3C-SiC (001)/MoRh3 interface by ML-r2SCAN with HSE06 band edges (remark: this method failed a lab check) => electron injection barrier 0.77 eV
6H-SiC (0001)/V3Rh interface by ML-r2SCAN with HSE06 band edges (remark: this method failed a lab check) => electron injection barrier 0.85 eV